Neural-network predictions for known or invented materials:

Sr in Ag at 500 K by ML-r²SCAN => free energy of segregation to grain boundaries -0.94 eV
Sc2Zn9GaN9 (R-3m), interstitial N, in the growth that favours it most by ML-r2SCAN with HSE06 band edges (remark: further charges may be stable) => formation energy with Fermi level in mid gap 2.96 eV
CaV5O7 (P2_1/c, no. 14) by ML-HSE06 => estimated band gap 1.08 eV
Pd (Fm-3m, no. 225), dilute Sc solute by ML-r²SCAN => heat of solution from its element -3.69 eV